Estimated by a model fitted to DFT

We ran ML-estimated r2SCAN+rVV10 on a hexagonal Ti₂GaC(0001)/orthorhombic BaAg₂(011) junction and found that its interface separation energy is 2.13 J/m².